Estimates, from a fitted model

Columns: ML-estimated enthalpy of formation [eV/atom]; ML-estimated bulk modulus K [GPa]
As5O3: -0.76 25
AlBrO: -2.54 37
NaAg: 0.01 26
P2Cu3Bi4O14 (P-1): -1.61 66
RhW7: 0.02 330
SbAu2: -0.02 110
Eu4Pb3: -0.70 33
Cs2C3: 0.05 16
Sn2Os: -0.01 140
MnCl3: -1.28 15
Ba3Tb2Br2O5: -3.31 63
(NH4)2S2O7 (C2/c): -0.95 21
RuSr2: 0.06 28
FeBrO: -1.25 33
Pd2Pb: -0.32 120
Lu3Sb5O12: -2.40 65
Ta3Si2: -0.57 230
O7Sn2 (Cmmm): -1.05 90
Cs6Re3Au2F24: -2.42 21
Hf5Al3: -0.37 120
SbH3: 0.28 6.5
AsPd: -0.40 120
CdSi2: 0.10 69
Ta5Al3: -0.27 180